Predictions of a model fitted to DFT (not simulated directly):

When V3Mg2Zn2RbO12 [C2/c] is calculated with ML-r²SCAN, the hole mass is 5.6 m_e.

We ran ML-r²SCAN on ZnFe3Mn2 [P4/mmm] and found that its plasma frequency is 3.19 eV.

We ran ML-r²SCAN with HSE06 band edges on a PtTe contact on 3C-SiC(110) (remark: this method failed a lab check) and found that its electron barrier is 0.57 eV.

We ran ML-r²SCAN on a-Si-Y-Al-O-N (cation ratio Si:Y:Al = 68:18:14, N/(N+O) = 0.11) (remark: a learned potential made the glass) and found that its estimated gap with tail states is 4.02 eV.

When ML Bi2Se3 contacted by Sb(01-12) is calculated with ML-r²SCAN+rVV10 with HSE06 band edges (remark: this method failed a lab check), the electron barrier is -0.73 eV.

We ran ML-r²SCAN+rVV10 on BeBr2 [P42/nmc] and found that its bulk modulus is 23.5 GPa.

We ran ML-r²SCAN+U+rVV10 on Sc2CsFr2I9 [I4/m] and found that its hole mass is 1.45 m_e.

We ran ML-r²SCAN+rVV10 on P6/mmm TaB2(10-11) on P63/mmc Lu(0001), fit 2 (remark: this method failed a lab check) and found that its work of separation is 3.64 J/m².